ML-DFT-HSE06 gives C15H16INO [#2] an estimated bandgap energy of 3.76 eV.

ML-DFT-HSE06 predicts that Zn3GaSi2Te3 [R3m] has an estimated bandgap energy of 0.00 eV.

ML-GW (G0W0 from r²SCAN) predicts that ZnInGaTe2S2 [#5] has an estimated bandgap energy of 2.30 eV.

ML-GW (G0W0 from HSE06) gives Na2ZnSnS3Se [#8] an estimated bandgap energy of 3.37 eV.

ML-evGW0 gives HoWO4Cl [#9] (remark: 4f levels left out) an estimated bandgap energy of 6.33 eV.

ML-DFT-HSE06 gives HgZnO2 [#143] an estimated bandgap energy of 2.12 eV.

ML-GW (G0W0 from r²SCAN) gives ScSbO4 [#14] an estimated bandgap energy of 4.75 eV.

ML-DFT-HSE06 gives Ba2LaNbO6 [#12] an estimated bandgap energy of 4.60 eV.